Crystal, Symmetry, Method, Shear modulus [GPa]
Ca₄V₃O₇, Immm, ML-r2SCAN+U, 91